Estimates, from a fitted model

ML-estimated band gap [eV]:
CeZn2.95Cd0.05P3: 0.47
K4Re2OF10: 2.63
Ba2TiTe3Ag2S2: 0.70
RhBr3: 1.50
Ge4Br: 1.10
Ga0.87In0.13As0.173Sb0.827: 0.61
ZnHg3AsNO5: 2.47
Mn0.2TePb0.8: 0.46